Predictions of a model fitted to DFT for possibly hypothetical materials (not calculations)

| Formula | Functional | Remark | Unrelaxed work of adhesion [J/m²] |
|---|---|---|---|
| Mn/amorphous Al2O3 interface | ML-r2SCAN meta-GGA | a learned potential made the glass | 2.24 |
| ScNi/amorphous HfO2 interface | ML-r2SCAN meta-GGA | a learned potential made the glass | 3.50 |
| crystalline Ta3W/amorphous SiO2 interface | ML-r2SCAN meta-GGA | a learned potential made the glass | 2.54 |
| Ti3Ga on amorphous HfO2 | ML-r2SCAN meta-GGA | a learned potential made the glass | 3.42 |
| Zn3Lu on amorphous Al2O3 with 4.5 O/nm² between them | ML-r2SCAN meta-GGA | a learned potential made the glass | 3.20 |
| MgPb on amorphous Al2O3 | ML-r2SCAN meta-GGA | a learned potential made the glass | 1.23 |
| Ta3V/amorphous ZrO2 interface, with 4.5 O/nm² at the interface | ML-r2SCAN meta-GGA | a learned potential made the glass | 3.42 |
| La/amorphous SiO2 interface | ML-r2SCAN meta-GGA | a learned potential made the glass | 3.04 |
| crystalline Hf3MoN4/amorphous ZrO2 interface, with 7 O/nm² at the interface | ML-r2SCAN meta-GGA | a learned potential made the glass | 5.20 |
| crystalline Tc/amorphous HfO2 interface, with 4.5 O/nm² at the interface | ML-r2SCAN meta-GGA | a learned potential made the glass | 2.30 |
| crystalline Mo3Ti on amorphous HfSiO4 with 7 O/nm² between them | ML-r2SCAN meta-GGA | a learned potential made the glass | 1.56 |
| BaCr on amorphous ZrO2 with 2 O/nm² between them | ML-r2SCAN meta-GGA | a learned potential made the glass | 2.94 |
| GaPt/amorphous HfO2 interface | ML-r2SCAN meta-GGA | a learned potential made the glass | 1.25 |
| largely disordered Hf3Co/amorphous HfO2 interface, with 2 O/nm² at the interface | ML-r2SCAN meta-GGA | a learned potential made the glass | 4.05 |
| Pt3Fe/amorphous HfO2 interface | ML-r2SCAN meta-GGA | a learned potential made the glass | 1.69 |
| CoMn/amorphous Al2O3 interface, with 2 O/nm² at the interface | ML-r2SCAN meta-GGA | a learned potential made the glass | 1.95 |
| LaTa/amorphous ZrO2 interface | ML-r2SCAN meta-GGA | a learned potential made the glass | 3.37 |
| largely disordered CdHf/amorphous ZrO2 interface, with 7 O/nm² at the interface | ML-r2SCAN meta-GGA | a learned potential made the glass | 3.95 |
| crystalline Ta3Ni/amorphous Al2O3 interface | ML-r2SCAN meta-GGA | a learned potential made the glass | 3.27 |
| crystalline MoZrC2/amorphous ZrO2 interface, with 7 O/nm² at the interface | ML-r2SCAN meta-GGA | a learned potential made the glass | 3.12 |
| crystalline AlRe/amorphous Al2O3 interface, with 7 O/nm² at the interface | ML-r2SCAN meta-GGA | a learned potential made the glass | 2.48 |
| AlHf/amorphous ZrO2 interface, with 4.5 O/nm² at the interface | ML-r2SCAN meta-GGA | a learned potential made the glass | 3.51 |
| Sb3Ti on amorphous ZrO2 with 7 O/nm² between them | ML-r2SCAN meta-GGA | a learned potential made the glass | 3.11 |
| crystalline ZrN/amorphous SiO2 interface | ML-r2SCAN meta-GGA | a learned potential made the glass | 1.42 |